Neural-network predictions (not simulated directly)

When Im-3 IrP3(100) on R3m KBrO3(11-20) is calculated with ML-r2SCAN+rVV10 with HSE06 band edges, the VBO (film − the substrate) is 3.31 eV.
We ran ML-r²SCAN on ScTiZr2N4 (P-3m1) and found that its ΔH_f is -1.96 eV per atom.
When a film of I4/mmm TaNi₂(112) on Fddd Sc₂S₃(111) is calculated with ML-r2SCAN+rVV10 (remark: this method failed a lab check), the W_sep is 2.18 J m⁻².
We ran ML-r²SCAN on Cu2 Hf3 Pt3 Sc2 Sn5 (C2) and found that its hole effective mass m_h* is 0.70 mₑ.
We ran ML-r2SCAN+rVV10 with HSE06 band edges on Fm-3m Al(100) on I-4 Cu2ZnSnS4(100) (remark: this method failed a lab check) and found that its n-SBH is 0.40 eV.
We ran ML-r²SCAN on Cd1 N2 Ti1 (I4̄2d) and found that its electronic dielectric permittivity ε_el (r2SCAN meta-GGA) is 7.69.
We ran ML-r2SCAN+D4 on ScSbTe3 (R3m) and found that its predicted band-gap energy is 0.86 eV.
We ran ML-r2SCAN+U and HSE06 on ScHfVSiO8 (I-4m2) and found that its ε(0) is 16.6.